Estimated by a model fitted to DFT

## monoclinic HfO2, As_Hf-Sr_Hf complex
estimated HSE06 results
binding energy (attraction positive) for As_Hf(-3) + Sr_Hf(-2) → As_Hf–Sr_Hf(-5): -0.87 eV